Estimates for ideal, clean interfaces

crystal; method; remark; ideal work of separation [J m⁻²]
Ir(100) [Fm-3m]/AgLaOS(102) [P4/nmm] junction; ML-predicted r2SCAN+rVV10; this method failed a lab check: work of separation; 2.03
FeSn(20-21) [P6/mmm]/Sr3P2O8(01-15) [R-3m] junction; ML-predicted r2SCAN+rVV10; this method failed a lab check: work of separation; 0.82
La(001) on GaPO4(01−12) (berlinite structure); ML-predicted r2SCAN+rVV10; this method failed a lab check: a work of adhesion's change between two substrates; 2.24
TaS2(0001) [P63/mmc]/Ag3Sn(001) [Pmmn] junction; ML-predicted r2SCAN+rVV10; -; 0.94